Estimates from a network trained on simulations for possibly hypothetical materials

Calculations on rhombohedral KBrO$_{3}$(11-20) with an orthorhombic InS(010) overlayer with ML-r2SCAN+rVV10 with HSE06 band edges yield a valence band offset E$_{v}$(InS) − E$_{v}$(KBrO$_{3}$) of 2.01 eV.